Please note that all values here are machine-learned estimates of the indicated method's results, not actual calculations or measurements. Some random noise has been added.

With the ML-estimated HSE06 functional, the E_bind (positive = bound) for neutral pair from neutral constituents for Ge on Si's site next to Sb on Si's site in diamond cubic Si (Fd-3m) works out to 0.4 eV.
This section concerns the Au (111)/scheelite-type SrMoO$_4$ (001) junction incorporating 10.3 atoms/nm² of chlorine (remark: not checked against measurements), whose impurity-modified work of separation in ML-estimated r2SCAN is 0.08 J/m².
Based on ML-estimated HSE06, the association energy (energy cost of separating the pair) for neutral pair from neutral constituents for the Nb(Ge)–Sr(Ge) pair in α-germanium is estimated at 2.2 eV.
As for a single sodium interstitial at the Al/Si (110) interface (remark: an idealized interface), the segregation energy (minimum dopant energy over interface sites minus its energy within the semiconductor) with ML-estimated r2SCAN comes out at about -1.3 eV.
Within ML-estimated r²SCAN+rVV10, the work of separation for an interface holding aluminum at a dose of 1.3e15 cm^-2 between Ga (010) and TiO$_2$ (110) (rutile type) (remark: this method failed a lab check: a work of adhesion's change between two substrates) comes to 1.73 J/m².
ML-estimated HSE06 predicts the binding energy (positive if they attract) (between neutral defects) for a missing O atom adjacent to a Bi substitutional on Sn (V$_{O}$–Bi$_{Sn}$) in α-OSn to be 0.76 eV.
For reference, the ML-estimated HSE06 pair binding energy for a defect pair in ML WS$_2$ with substitutional carbon on the S site next to an extra niobium atom on the monolayer (remark: all defects neutral) is 2.8 eV.
Going by ML-estimated r2SCAN, the energy of segregation (dopant at the optimal interface site minus dopant in the semiconductor) for the Ta_i defect at the boundary between Si (110) and a film of GdSi$_2$ (remark: an idealized interface) should be about -3.1 eV.
Our ML-estimated r2SCAN estimate of the relaxed work of separation (cost per unit area of detaching the film, with the impurity on the more favourable face) for Ag (111) on Al$_2$O$_3$ (0001) (corundum type) with carbon at 0.58 monolayer coverage where the two meet (remark: not checked against measurements) is 0.8 J/m².
